## monoclinic BiLi3O6Sn [C2]
ML-r2SCAN+U results
hole effective mass mp*: 4.0 m_0

## orthorhombic Cu2N5Pb4S5U2 [Cmc21]
ML-r2SCAN+rVV10 results
hole effective mass mp*: 1.83 m_0

## monoclinic ordered Ca2In2Te0.5Se4.5 [Pc]
ML-r2SCAN+rVV10 results
hole effective mass mp*: 1.01 m_0

## monoclinic Ba7CrF40Pd8 [C2/c]
ML-r2SCAN results
hole effective mass mp*: 33 m_0

## cubic IMg4NaTe4 [P213]
ML-r2SCAN+rVV10 results
hole effective mass mp*: 2.16 m_0

## cubic As3Be3ClK4O12 [P-43n]
ML-r2SCAN results
hole effective mass mp*: 19.6 m_0

## monoclinic CuISeTe [P21/c]
ML-r2SCAN+rVV10 results
hole effective mass mp*: 1.99 m_0

## Ti3Pd4Sb4 [I-42m]
ML-r2SCAN results
hole effective mass mp*: 0.95 m_0

## hexagonal NaP2ScSe6 [P63mc]
an ML model of a calculation of effective masses (r2SCAN on HSE06's structure, without spin-orbit coupling) results
avg. mh*: 1.93 m_0

## Th3P4 [I-43d]
ML-r2SCAN+rVV10 results
hole effective mass mp*: 0.79 m_0

## triclinic C34H30Sb2NiO12 [P-1]
ML-r2SCAN+rVV10 results
hole effective mass mp*: 11.3 m_0

## C24H23ClO3 [P1]
ML-r2SCAN+rVV10 results
hole effective mass mp*: 12.8 m_0

## orthorhombic ordered ZnMo0.5W0.5O3F2 [Fmmm]
ML-r2SCAN results
hole effective mass mp*: 1.97 m_0

## RbZrCuPSe2S4 [P-1]
ML-r2SCAN+rVV10 results
hole effective mass mp*: 3.3 m_0

## tetragonal Ca7CdS2Se14Sr8 [P4/mmm]
ML-r2SCAN+rVV10, without spin-orbit coupling, averaged at 300 K, over all directions results
avg. mh*: 0.81 m_0

## monoclinic Br6S2Sr [C2/m]
ML-r2SCAN+rVV10 results
hole effective mass mp*: 2.42 m_0